Learned estimates of DFT results for possibly hypothetical materials:

## Cu4Mg (I4/m)
ML-r2SCAN, quasi-harmonic to first order results
direction-averaged linear expansion coefficient αL(300 K) computed with the r2SCAN functional: 16.7 ppm/K